Learned estimates of DFT results for possibly hypothetical materials

formula  space group  case  functional  remark  result
LiCl (lithium chloride)  Fm-3m  -  ML-r²SCAN  -  hole effective mass m_p* 1.70 m₀
KGd2YO4I2  P4/mmm  -  ML-QSGW  -  estimated E_gap 6.01 eV
W3SiN6  P3  (02-21) surface  ML-RPBE  -  adsorption energy of CO calculated with the RPBE functional -1.46 eV
bilayer GaF4  -  -  ML-r2SCAN+rVV10  this method failed a lab check  energy per unit area required to separate the layers 0.356 J m⁻²
melt-quenched amorphous Zn0.49In0.33Ti0.18O1.345  -  -  ML-r2SCAN+rVV10  a learned potential made the glass  modulus of elasticity 102 GPa
niobium triselenide (001) (P21/m)/platinum(II) sulfide (101) (P42/mmc) stack  -  -  ML-r2SCAN+rVV10 with HSE06 band edges  this method failed a lab check  Schottky barrier Φ_n 0.89 eV
YAsO4 (yttrium orthoarsenate)  I41/amd  N substituting for O  ML-r2SCAN with HSE06 band edges  further charges may be stable  trap level E_t − E_v (+/0) 1.49 eV
MgSe  F-43m  Mg migration by the vacancy mechanism, charge: 2, path: the easiest  ML-r2SCAN on a learned potential's paths  -  migration energy barrier 0.77 eV